## W₃As₂Se₄ [P-6m2, No. 187], vacant W site, at the allowed chemical potentials that minimize its formation energy
ML-r²SCAN+rVV10 with HSE06 band edges results
remark: further charges may be stable
defect formation energy at mid-gap: 3.02 eV

## KDy2US6 [P-1], S on K's site, in the growth that favours it most
ML-r²SCAN+rVV10 with HSE06 band edges results
remark: further charges may be stable
defect formation energy at mid-gap: 1.35 eV